Estimates, from a fitted model

For each compound: ML-estimated lattice parameter [Å]; ML-estimated melting point [K]
K2Zn(SiSe3)2 (P4/ncc): 9.50, 957
Ag3 Ni1 S2 (I4$_1$32): 8.32, 1005
Sr$_{0.6}$Ca$_{0.4}$Fe$_2$As$_2$ (I4/mmm): 3.932, 1536
Tl0.9Ge0.1Ni (Pm-3m): 6.035, 1015
Ge2 H4 Mg3 O9 (P31m): 5.960, 1259
TaF2 (P6/mmm): 5.387, 1280
Nb2 Rb3 Se9 (P6$_3$/mmc): 8.23, 958
AgLuSe$_{0.8}$S$_{0.6}$Te$_{0.6}$ (Fm-3m): 6.63, 1408
Co$_{2.52}$Cd$_{1.48}$O (Pm-3m): 3.776, 1305
Cd1 Cs2 O6 S2 (R-3m): 5.934, 1042
Mn$_{0.1}$Zn$_{0.9}$Se (F-43m): 6.49, 1535
EuCu$_{1.408}$Ag$_{0.352}$As$_2$ (I4/mmm): 4.278, 1278
Ti$_{0.7}$Ta$_{0.3}$ (P-42$_1$m): 5.741, 1716
BaTi0.6Zr0.4O3 (Pm-3m): 4.465, 2395
K1 La1 Mo3 O8 (P3m1): 5.967, 1717
Ag3 Eu4 Si20 (Pm-3n): 9.06, 1237